Compound, Space group, Case, Method, Remark, (+/0) CTL above the VBM [eV]
Te, P3121, Cl on Te's site, ML-r2SCAN+rVV10 with HSE06 band edges, further charges may be stable, 0.42
hexagonal Ba₃(BO₃)As, P6₃/mmc, Si(B) defect, ML-DD-RSH-CAM, further charges may be stable, 1.00
tetragonal BaBe₂S₃, P4₁2₁2, Y(Ba) defect, ML-DFT-HSE06, further charges may be stable, 2.95
tetragonal ZnF₂, P4₂/mnm, S(F) defect, ML-r2SCAN with HSE06 band edges, further charges may be stable, 1.77
ZrCdSe3, P6422, Sc on Cd's site, ML-r2SCAN+rVV10 with HSE06 band edges, further charges may be stable, 1.11
hexagonal K₂HfF₆, P-62m, Nb(Hf) defect, ML-r2SCAN with HSE06 band edges, further charges may be stable, 5.54
tetragonal MgSiAs₂, I-42d, As(Mg) defect, ML-DFT-HSE06, further charges may be stable, 1.10
trigonal ZnBe₅Te₆, P3m1, Co(Zn) defect, ML-r2SCAN with HSE06 band edges, further charges may be stable, 0.01
monoclinic ordered Hf₀.₅Ti₀.₅O₂, P2/c, Nb(Hf) defect, ML-r2SCAN with HSE06 band edges, further charges may be stable, 3.48
Cu2HgGeS4, Pmn21, Ho on Hg's site, ML-DFT-HSE06, further charges may be stable; 4f levels left out, 1.17
P2TeS6, R3, Cl on S's site, ML-DD-RSH-CAM, further charges may be stable, 1.21
t-ZrO₂, -, Cl(O) defect, ML-r2SCAN with HSE06 band edges, further charges may be stable, 5.22